Values estimated by a neural network for real and hypothetical materials (not calculations).

When InPd3Al6 [P2_1/m, monoclinic] is calculated with ML-r2SCAN meta-GGA, the mean imaginary part of the interband dielectric function from 800 to 2500 nm is 42.
We ran ML-r2SCAN meta-GGA on Ba3Au2Si4 [C2/m, monoclinic] and found that its mean imaginary part of the interband dielectric function from 800 to 2500 nm is 19.
We ran ML-r2SCAN meta-GGA on Sc5Mg4Zn [P4/mmm] and found that its mean imaginary part of the interband dielectric function from 800 to 2500 nm is 24.
When LaMg3Ni [Pbca, orthorhombic] is calculated with ML-r2SCAN meta-GGA, the mean imaginary part of the interband dielectric function from 800 to 2500 nm is 43.